* junction between SrSnO3 and Ba0.5Pb0.5SnO3, (001) orientation, at the in-plane lattice constant of CaZrO3: an ML model of a dielectric-dependent hybrid+SOC (remark: this method failed a lab check) valence-band offset (SrSnO3 minus Ba0.5Pb0.5SnO3) -0.75 eV